Estimated by a model fitted to DFT

ML-predicted r2SCAN+rVV10 run on R-3m KYS2(10-11) deposited on R-3m RbHoSe2(0001) finished: work of interfacial separation = 0.64 J m⁻²
ML-predicted r2SCAN+rVV10 run on P42/mnm ZnSb2O6(101) deposited on Ima2 Ba2In2O5(100) finished: work of interfacial separation = 2.24 J m⁻²
ML-predicted r2SCAN+rVV10 run on P4/nmm PaAs2(001) deposited on P63/mmc Pt2Si3(0001) finished: work of interfacial separation = 1.6 J m⁻²
ML-predicted r2SCAN+rVV10 run on P-4m2 InGaSb2(100) [zincblende (110)] deposited on Pm-3m CsHgF3(100) finished: work of interfacial separation = 1.1 J m⁻²
ML-predicted r2SCAN+rVV10 run on Fd-3m C(110) deposited on P21/m TiS3(001) finished: work of interfacial separation = 1.18 J m⁻²
ML-predicted r2SCAN+rVV10 run on brookite-type TiO2(110) with a Be(0001) overlayer (remark: this method failed a lab check: a work of adhesion's change between two substrates) finished: work of separation (WoS) = 0.89 J m⁻²
ML-predicted r2SCAN+rVV10 run on Fm-3m GeTe(100) on Fm-3m RbBr(100) finished: work of interfacial separation = 0.19 J m⁻²
ML-predicted r2SCAN+rVV10 run on Im-3m Mo(110) deposited on F-43m CdTe(110) (remark: this method failed a lab check: work of separation) finished: work of interfacial separation = 1.82 J m⁻²
ML-predicted r2SCAN+rVV10 run on Pmmn CuTe(001) deposited on I4/mmm HfH2(101) finished: work of interfacial separation = 0.91 J m⁻²
ML-predicted r2SCAN+rVV10 run on I41/amd Mo2N(001) on Fdd2 Ba3P4(110) (remark: this method failed a lab check: work of separation) finished: work of interfacial separation = 1.43 J m⁻²
ML-predicted r2SCAN+rVV10 run on Im-3m Cr(111) on R-3m Ca2AsI(0001) (remark: this method failed a lab check: work of separation) finished: work of interfacial separation = 0.46 J m⁻²
ML-predicted r2SCAN+rVV10 run on P4/mbm Nb3B2(100) deposited on Pn-3m Cu2O(110) (remark: this method failed a lab check: work of separation) finished: work of interfacial separation = 3.68 J m⁻²
ML-predicted r2SCAN+rVV10 run on P6222 NbGe2(10-11) on Cmcm ZrSi2(010) finished: work of interfacial separation = 3.18 J m⁻²
ML-predicted r2SCAN+rVV10 run on Fm-3m Pt(110) deposited on P63/mmc Ti3Al(0001) finished: work of interfacial separation = 5.76 J m⁻²
ML-predicted r2SCAN+rVV10 run on Fm-3m Rb2TeCl6(100) deposited on P3121 Se(10-10) finished: work of interfacial separation = 0.17 J m⁻²
ML-predicted r2SCAN+rVV10 run on P63/m Nb3S4(10-10) deposited on Imma Ca3GeO(121) (remark: this method failed a lab check: work of separation) finished: work of interfacial separation = 1.47 J m⁻²